Crystal; Space group; System; Method; Remark; Result
potassium gadolinium oxide KGdO2; Pbca, no. 61; -; ML-DFT-r2SCAN; without LO-TO splitting; top optical phonon 538 cm⁻¹
cesium sodium lithium arsenide CsNaLiAs; P3m1, no. 156; (01-13) slab, from the bulk band edges; ML-DFT-HSE06; -; ionization potential 2.50 eV
Ba7Ir(BO3)6; R-3; -; ML-DFT-r2SCAN; -; mean electron mass 20.9 electron masses
VFe4Al3 intermetallic; P4/mmm, no. 123; paired Al-on-Fe and Fe-on-Al antisites, charge: 0; ML-DFT-r2SCAN; -; energy to exchange two nearby atoms 0.48 eV
LaBi2O4Cl; P4/mmm, no. 123; -; ML-DFT-r2SCAN; -; electronic permittivity by r2SCAN 5.19
Fm-3m MgS(100) on Fm-3m BaTe(100); -; -; ML-r²SCAN+rVV10 with HSE06 band edges; -; valence offset (film less substrate) -1.03 eV
Zn3Au intermetallic; Pm-3m, no. 221; -; ML-DFT-r2SCAN; -; shear modulus 22.8 GPa
vanadium selenide V2Se3; C2/m, no. 12; -; ML-DFT-r2SCAN; -; resistivity at 300 K 175 μΩ cm
RbZn2H3S2O10; C2/m; -; ML-DFT-r2SCAN; -; mean electron mass 0.49 electron masses
nickel chromium silicide NiCrSi2; P4mm, no. 99; -; ML-DFT-r2SCAN; -; plasma frequency 2.63 eV
a-Al0.7Ge0.3O1.65–4H-SiC interface; -; -; ML-r²SCAN with hybrid band edges; "a learned potential made the glass; this method failed a lab check"; electron barrier 0.50 eV
NbMo14Ga; Cmmm; -; ML-DFT-r2SCAN; -; plasma frequency 4.66 eV
single-layer WSSe (Se side down) on a PdBi2 electrode; -; -; ML-r²SCAN+rVV10; -; unrelaxed work of separation 0.33 J/m²
Zn0.4375Mg0.5625S0.5625Se0.4375/Ge on Si0.5Ge0.5(110); -; -; ML-HSE06 + spin-orbit coupling; this method failed a lab check; electron barrier from the first layer into the second -0.24 eV
RhGa on O-terminated diamond(111); -; -; ML-r²SCAN with HSE06 band edges; this method failed a lab check; electron barrier 4.14 eV
AlI3; R-3; (0001) surface, from the bulk band edges; ML-DFT-HSE06; -; ionization potential 6.71 eV
Nb3Sn on GaAs(110); -; -; ML-DFT-r2SCAN; -; interface energy 0.64 J/m²
hafnium zirconium copper germanide HfZrCuGe4; Cmcm, no. 63; -; ML-DFT-r2SCAN; without LO-TO splitting; top optical phonon 260 cm⁻¹
C7H6FNO; P21/c; -; ML-r²SCAN+rVV10; -; mean electron mass 5.0 electron masses
Sc3Fe2Zn intermetallic; P4/mmm, no. 123; -; ML-DFT-r2SCAN; -; resistivity at 300 K 28.0 μΩ cm
Si0.53125Ge0.46875/In0.125Al0.625Ga0.25As heterojunction, strained to Si0.5Ge0.5 (001); -; -; ML-HSE06 + spin-orbit coupling; this method failed a lab check; electron barrier from the first layer into the second 0.26 eV
ORhCuTe2; P-3; -; ML-DFT-r2SCAN; -; energy of formation -0.48 eV per atom
single-layer WSe2 on a NbN(100) electrode; -; -; ML-r²SCAN+rVV10 with HSE06 band edges; this method failed a lab check; electron barrier 0.32 eV
molybdenum gallium carbide Mo3Ga3C; Cmcm, no. 63; -; ML-DFT-r2SCAN; -; resistivity at 300 K 61 μΩ cm